Machine-learning estimates, not calculations

At the estimated HSE06 level, Fe migration by the vacancy mechanism in ZnSe (F-43m) (zinc-blende, on Zn's site, paired with a vacancy of Zn, charge -2) shows a migration barrier of 1.37 eV.